ML estimates for known or invented materials (not calculations):

With ML-r2SCAN, we obtain for GaTlRb2S4(110) (Fmm2) an ionization energy of 4.47 eV.
With ML-r2SCAN, we obtain for Pt3La2Ge(121) (Pmm2) a vacuum work function of 3.43 eV.
With ML-r2SCAN, we obtain for ditantalum carbide(121) (Pbcn) a surface energy per unit area of 3.14 J/m².
Calculations on the β-(Al0.75In0.25)2O3–β-AlGaO3 heterointerface grown on β-Al1.25In0.5Ga0.25O3(−201) with an ML model of a dielectric-dependent hybrid+SOC (remark: this method failed a lab check) yield an Ev(β-Al1.5In0.5O3) - Ev(β-AlGaO3) of 0.06 eV.
With ML-r²SCAN+rVV10 with HSE06 band edges, we obtain for the Fe (110)/single-layer InSe junction (remark: this method failed a lab check) an n-SBH of 0.65 eV.
Calculations on AgMg3Sc2 (Pmm2) with ML-r2SCAN yield a modulus of elasticity in shear of 30.1 GPa.
With ML-r²SCAN+rVV10, we obtain for V (110) bonded to YSi (010) (remark: this method failed a lab check) an interface separation energy of 2.80 J/m².
Calculations on the (10-14) surface of Sr3Sc4O9 (R32) (from the bulk band edges) with ML-HSE06 yield an ionization energy of 5.19 eV.
With ML-HSE06+SOC, we obtain for the SiGe (Ge content 12.5%)–SiGe (Ge content 75%) heterointerface grown on Si0.375Ge0.625(001) (remark: this method failed a lab check) an Ev(Si0.875Ge0.125) - Ev(Si0.25Ge0.75) of -0.39 eV.
With ML-r2SCAN, we obtain for Na2CsBN2 (I4/mmm) an estimated VBM–CBM gap of 2.69 eV.
Calculations on Ti3AlN (111) on ZnSnF6 (01-12) with ML-r²SCAN+rVV10 with HSE06 band edges (remark: this method failed a lab check) yield an n-SBH of 0.33 eV.
Calculations on V4CeO12 (C2221) with ML-r²SCAN+rVV10, without spin-orbit coupling, averaged at 300 K, over all directions yield a mean hole effective mass mh* of 5.6 m₀.
With ML-DD-RSH-CAM with spin-orbit coupling, we obtain for GeTeSe (I41/acd) an estimated VBM–CBM gap of 1.59 eV.
Calculations on Mg2GeO4 (Fd-3m) with ML-r2SCAN yield an average linear thermal expansivity at T = 300 K of 6.7 ×10⁻⁶ K⁻¹.
Calculations on an isolated Ir impurity in α-aluminium with ML-r2SCAN yield an E_sol relative to the pure solute element of -2.21 eV.
With ML-r2SCAN, we obtain for a pair of Ta_Zn and Zn_Ta antisite defects in ZnTa4B (P4/nbm) (charge: 0) an energy required to interchange two atoms on nearby lattice sites of 2.13 eV.